Machine-learned estimates follow: all values approximate what the named method would give, and none is a calculation or measurement. Some random noise has been added.

Applied to the (Ba_Si–Sc_Ge) defect complex in zinc-blende Si0.5Ge0.5 (ordered alloy structure), estimated hybrid DFT (HSE06) gives the E_bind (neutral defects, positive if bound) as 2.8 eV.
With exchange and correlation described by estimated hybrid DFT (HSE06), the trap binding energy (last interstitial only, all species neutral, positive if trapped) for the complex formed when an interstitial Na atom joins a dopant-vacancy complex of composition Al4V in α-Ge is about 0.67 eV.
Checked the estimated hybrid DFT (HSE06) E<sub>bind</sub> (energy cost of separating the pair) for neutral defects for Ga<sub>Si</sub>–Ga<sub>Si</sub> in zinc-blende Si<sub>0.5</sub>Ge<sub>0.5</sub> (alloy with ordered site occupancy) and got 0.4 eV.
The predicted stepwise interstitial binding energy for an interstitial Nb atom held at a monovacancy with four Ga substituted in its first shell in diamond-cubic Ge (Fd-3m) (remark: all defects neutral), using estimated hybrid DFT (HSE06), is 2.2 eV.
The value we adopt for the estimated hybrid DFT (HSE06) stepwise interstitial binding energy of the dopant-decorated vacancy Te3V in α-germanium with an interstitial Pt atom attached (remark: all defects neutral) is 1.2 eV.
The estimated hybrid DFT (HSE06) full dissociation energy (cost of separating the cluster into a vacancy and individual dopants, all neutral) for a vacancy with one In and three Be on neighbouring lattice sites in diamond cubic Si (Fd-3m) is 5.94 eV.
For an Au_Ge-Co_Ge pair in α-Ge, we find the estimated hybrid DFT (HSE06) complex binding energy (energy cost of separating the pair) for neutral defects to be 0.11 eV.
Applied to a single CPV defect in diamond-cubic Ge (No. 227) (remark: all defects neutral), estimated hybrid DFT (HSE06) gives the total cluster binding energy as 1.8 eV.
Within the estimated hybrid DFT (HSE06) approximation, the binding energy (positive if they attract) (between neutral defects) for a Pd–Fe defect pair (Pd_Si–Fe_Si) in zincblende SiGe (alloy with ordered site occupancy) takes the value about 1.0 eV.
The binding energy Eb (positive = bound) for neutral pair from neutral constituents obtained with estimated hybrid DFT (HSE06) for an oxygen atom occupying a germanium lattice site neighboring a vanadium atom occupying a silicon lattice site in zinc-blende Si0.5Ge0.5 (F-43m, an ordered alloy) is about 2.09 eV.
With estimated hybrid DFT (HSE06), the binding energy (positive if they attract) (between neutral defects) for the gold-fluorine pair (Auᵢ–F_Si) in diamond cubic silicon (#227) is 3.41 eV.
Turning to a complex of one vacancy and one Zn and three As on adjoining lattice sites in diamond-cubic germanium (remark: all defects neutral), the estimated hybrid DFT (HSE06) overall binding energy amounts to about 6.25 eV.
For the binding energy (positive if they attract) (between neutral defects) of Li_Si-W_i in zinc-blende SiGe (ordered arrangement of the alloy atoms), estimated hybrid DFT (HSE06) yields 2.42 eV.
Estimated binding energy (positive if they attract) (between neutral defects) for the complex formed by a Fe-for-Si substitution and a H-for-Ge substitution in zinc-blende SiGe (an ordered alloy) (estimated hybrid DFT (HSE06)): 2.1 eV.
